# Surrogate-model predictions

Hf5Ga3Co5B2Ru5 in F-43m by ML-r2SCAN → plasma frequency 1.65 eV